{"formula": "ZnSc2S4", "sg": "Fd-3m", "case": "Cl on S's site", "xc": "ML-r2SCAN with HSE06 band edges", "remark": "further charges may be stable", "trap level E_t − E_v (1+/0) [eV]": 1.6}
{"formula": "a-S₆₅Sb₃₅", "xc": "ML-HSE06 hybrid DFT", "remark": "a learned potential made the glass", "estimated E_g excluding tail states [eV]": 2.1}
{"formula": "AuAl₂(111)/monolayer SnS₂", "xc": "ML-r2SCAN+rVV10", "rigid work of separation [J m⁻²]": 3.1}
{"formula": "Pt with Mn in solid solution (600 K)", "xc": "ML-r2SCAN meta-GGA", "GB segregation free energy [eV]": 0.1}